ML-r²SCAN with HSE06 band edges gives the P<sub>Si</sub> defect in ordered MgSn<sub>0.5</sub>Si<sub>0.5</sub>As<sub>2</sub> (I-4) (remark: further charges may be stable) a (+1/0) donor level above the valence band of 1.46 eV.
ML-r²SCAN+rVV10 predicts that amorphous Al-Si-O (cation ratio Al:Si = 64:36) (remark: a learned potential made the glass) has a ΔE<sub>form</sub> of -3.09 eV per atom.
ML-r2SCAN gives MgScNH<sub>2</sub> (P-1) an effective mass (holes) of 0.86 m_0.
ML-r²SCAN+rVV10 predicts that amorphous Zr/Ta-doped HfO<sub>2</sub> (12 cation % Zr and 3 cation % Ta) (remark: a learned potential made the glass) has a mass density of 9.01 g cm⁻³.
ML-r²SCAN+rVV10 predicts that 1L-Bi<sub>2</sub>Se<sub>3</sub> on a CoSi<sub>2</sub>(110) electrode has a rigid work of separation of 1.50 J/m².
ML-r2SCAN gives YIr on GaAs(110) an interfacial energy σ of -0.21 J/m².
ML-r²SCAN and HSE06 gives Y<sub>2</sub>HfS<sub>5</sub> (Pnma) an optical permittivity ε<sub>opt</sub> of 7.45.
ML-r2SCAN gives Ba<sub>3</sub>LaMn<sub>4</sub> (P4/mmm) a plasma frequency of 2.13 eV.
ML-r2SCAN gives cubic Cs2NaSbCl6 (#225) a bulk modulus of 20.9 GPa.
an ML model of a dielectric-dependent hybrid + SOC gives the AgNbO<sub>3</sub>/La<sub>0.5</sub>Bi<sub>0.5</sub>GaO<sub>3</sub> heterojunction grown on PbTiO<sub>3</sub>(001) (remark: this method failed a lab check) a ΔE<sub>c</sub> (La<sub>0.5</sub>Bi<sub>0.5</sub>GaO<sub>3</sub> relative to AgNbO<sub>3</sub>) of 1.66 eV.
ML-r²SCAN with HSE06's shift gives amorphous germanium-arsenic-selenium (20 at.% Ge, 7 at.% As and 73 at.% Se) (remark: a learned potential made the glass; this method failed a lab check) an estimated E<sub>Tauc</sub> of 1.75 eV.
ML-HSE06 predicts that YBS<sub>3</sub> (P-3) has an estimated energy gap of 3.00 eV.
ML-r2SCAN gives Ba3HfSe5 (P21212) a bulk modulus of 38.3 GPa.
ML-r²SCAN+rVV10 gives PdZrTe<sub>2</sub> (P2<sub>1</sub>/c) a plasma frequency of 0.49 eV.
ML-r²SCAN with HSE06 band edges gives AlGaN<sub>2</sub>(10-10) with a BaGe overlayer (remark: this method failed a lab check) an E<sub>c</sub> − E<sub>F</sub> at the interface of 1.71 eV.
ML-r²SCAN+rVV10 gives amorphous Si<sub>18.9</sub>B<sub>11.4</sub>Al<sub>4.9</sub>Nb<sub>2.7</sub>O<sub>48.5</sub>N<sub>13.7</sub> (remark: a learned potential made the glass) a mass density of 2.57 g cm⁻³.
ML-r²SCAN+rVV10 gives TaPb<sub>6</sub>S<sub>3</sub>Br<sub>9</sub> (R3) an effective mass (holes) of 3.7 m_0.
ML-r2SCAN predicts that Fe3Ti on amorphous ZrO2 with 2 O/nm² between them (remark: a learned potential made the glass) has an unrelaxed work of adhesion of 3.63 J/m².
ML-HSE06 + SOC gives the InAsSb (Sb content 6.25%)/In<sub>0.6875</sub>Ga<sub>0.3125</sub>As<sub>0.4375</sub>P<sub>0.5625</sub> heterojunction grown on Al<sub>0.5625</sub>Ga<sub>0.4375</sub>P(001) (remark: this method failed a lab check) a ΔE<sub>v</sub> (InAs<sub>0.9375</sub>Sb<sub>0.0625</sub> relative to In<sub>0.6875</sub>Ga<sub>0.3125</sub>As<sub>0.4375</sub>P<sub>0.5625</sub>) of 0.55 eV.
ML-r²SCAN+rVV10 with HSE06 band edges predicts that the orthorhombic V<sub>6</sub>Si<sub>5</sub>(110)/monoclinic As<sub>2</sub>Te<sub>3</sub>(001) interface (remark: this method failed a lab check) has an E<sub>c</sub> − E<sub>F</sub> at the interface of 0.15 eV.
ML-r²SCAN+rVV10 gives amorphous germanium-arsenic-tellurium-selenium (34 at.% Ge, 20 at.% As, 21 at.% Te and 25 at.% Se) (remark: a learned potential made the glass) a mass density of 4.92 g cm⁻³.
ML-r2SCAN gives a Ti<sub>5</sub>NbRu<sub>6</sub>(107) slab (Immm) an E<sub>surf</sub> of 2.82 J/m².
ML-r²SCAN+U predicts that Cs2TiVO6 (P21/c) has a CBM effective mass of 14.0 m_0.
ML-r2SCAN gives Dy<sub>2</sub>Ir<sub>3</sub>Al (R-3m) a shear modulus μ of 71 GPa.